Estimated by a model fitted to DFT

Compound, Symmetry, System, Method, Remark, Result
α-quartz SiO2, -, P on Si's site next to Zn on Si's site, ML-predicted HSE06, -, binding energy with the Fermi level at the valence band's top 0.19 eV
hexagonal La2O3, -, C at a site normally held by O paired with one Cl atom in place of a host O atom at nearest-neighbour distance, estimated HSE06, shallow levels aren't counted, CBM-referenced depth of ε(+1/0) 2.18 eV
θ-Al2O3, -, Hf interstitial carrying total charge 0, ML-estimated r2SCAN, -, rate-limiting migration barrier 0.74 eV
zinc-blende InP, F-43m, Cu on In's site next to Ti on In's site, ML-predicted HSE06, -, association energy for Cu_In(-1) + Ti_In(+1) → Cu_In–Ti_In(0) 0.4 eV
silicon, -, interstitial Cr atom adjacent to an extra Cr atom between lattice sites, estimated HSE06, -, "binding energy, neutral complex from neutral partners 0.98 eV"
hexagonal GaN, -, substitutional Mn on the Ga site in the first coordination shell of substitutional Zr on the Ga site, ML-predicted HSE06, shallow levels aren't counted, ε(+2/+1) − E_V 0.41 eV
HfZrO4, Pc, "1NN complex of the Na-on-Zr substitution with the Y_Zr substitutional defect, an ordered alloy", ML-HSE06, -, binding energy (Fermi level at the conduction band's bottom) -0.42 eV
monoclinic ZrO2, P21/c, F substituting for O with substitutional P on the Zr site as its nearest neighbour, ML-HSE06, -, reaction energy gain for F_O(+1) + P_Zr(-1) → F_O–P_Zr(0) 0.52 eV
bixbyite In2O3, -, W interstitial with charge +3, surrogate r2SCAN, -, kinetic barrier to long-range diffusion 1.77 eV
cubic Sc2O3, Ia-3, S_O-Na_i pair, estimated HSE06, shallow levels aren't counted, E(0/-1) − E_VBM 5.42 eV
wurtzite AlN, -, nearest-neighbour pair of the P-on-N substitution and substitutional W on the Al site, ML-HSE06, -, binding energy associated with P_N(0) + W_Al(+2) → P_N–W_Al(+2) 0.72 eV
HfSiO4, I41/amd, complex of a Zn_Hf substitution and a Na interstitial, ML-estimated HSE06, -, binding energy (positive if they attract) (Fermi level at the valence band's top) 0.52 eV
m-HfO2, -, interstitial F atom with N at an interstitial site as its nearest neighbour, estimated HSE06, shallow levels aren't counted, transition level above valence band (0/-2) 2.96 eV
alpha-SnO, -, Ga_Sn-Mn_i pair, ML-predicted HSE06, shallow levels aren't counted, CBM-referenced depth of ε(+2/+1) 0.22 eV
Ga2O3, -, "diffusing Ta interstitials with charge +2, β-phase", ML-estimated r2SCAN, -, rate-limiting migration barrier 1.17 eV
wurtzite ZnO, P63mc, interstitial F with the P-on-O substitution as its nearest neighbour, ML-HSE06, -, binding energy of the pair in charge state -1 0.6 eV
zinc-blende SiGe, F-43m, "O occupying one Si site in the first coordination shell of Ga occupying one Si site, an ordered alloy", ML-estimated HSE06, -, pair binding energy at total charge +1 0.72 eV
2H-MoS2, -, one O atom in place of a host S atom next to Na occupying one Mo site, estimated HSE06, -, "complex binding energy, Na_Mo(-2) + O_S(0) → Na_Mo–O_S(-2) 0.94 eV"
4H-SiC, P63mc, N at a Si site next to Te substituting for Si, ML-estimated HSE06, shallow levels aren't counted, transition level above valence band (0/-1) 2.73 eV
cuprite (Cu2O), -, Fe_Cu substitutional defect in the first coordination shell of P on the Cu sublattice, ML-HSE06, -, "complex binding energy, Fe_Cu(0) + P_Cu(0) → Fe_Cu–P_Cu(0) 0.32 eV"
C, Fd-3m, Ge on C's site next to interstitial Li, ML-HSE06, -, binding energy (positive if they attract) (Ge_C(0) + Li_i(-1) → Ge_C–Li_i(-1)) 1.48 eV
rutile SnO2, P42/mnm, S occupying one O site in the first coordination shell of a vacant Sn site, ML-estimated HSE06, shallow levels aren't counted, +4/+3 ionization level above the VBM 1.05 eV
rhombohedral LaAlO3, -, substitutional Ta on the La site paired with an extra Al atom between lattice sites at nearest-neighbour distance, estimated HSE06, -, binding energy for Ta_La(+1) + Al_i(+3) → Ta_La–Al_i(+4) 0.42 eV
CuAu-I ordered InGaAs2, P-4m2, "complex of a S_As substitution and interstitial Cr, an ordered alloy", ML-estimated HSE06, -, binding energy associated with S_As(+1) + Cr_i(+1) + 2 e⁻ → S_As–Cr_i(0) 0.04 eV
α-quartz GeO2, -, nearest-neighbour configuration of Be substituting for Ge and Cu occupying one Ge site, ML-predicted HSE06, -, "binding energy, neutral complex from neutral partners 1.73 eV"
BN, F-43m, complex of substitutional In on the B sublattice and In on the B site, ML-estimated HSE06, shallow levels aren't counted, (+2/+1) level measured from the valence band maximum 0.01 eV
zinc-blende ZnTe, -, Al_Zn-Al_Zn complex, surrogate HSE06, -, fixed-charge binding energy (q = +2) -0.25 eV
zinc-blende CdTe, -, complex of interstitial H and the Mo-on-Cd substitution at nearest-neighbour separation, surrogate HSE06, shallow levels aren't counted, ε(+2/+1) measured down from the conduction band edge 1.28 eV
2H-WS2, P63/mmc, single Cd atom replacing W in the first coordination shell of one Ta atom in place of a host W atom, ML-HSE06, -, binding energy of the -3 complex -1.06 eV
zinc-blende BAs, -, Ta in place of one B atom paired with Ta replacing a B atom, ML-estimated HSE06, -, defect-pair binding energy for Ta_B(0) + Ta_B(+1) → Ta_B–Ta_B(+1) 0.55 eV
orthorhombic Si2N2O, -, complex of substitutional C on the N site and a single Fe atom replacing Si at nearest-neighbour separation, estimated HSE06, -, pair binding energy for a Fermi level at mid-gap -0.4 eV
rutile TiO2, -, Ag_Ti-F_O complex, estimated HSE06, -, fixed-charge binding energy for Ag_Ti(+1) + F_O(+1) → Ag_Ti–F_O(+2) 0.22 eV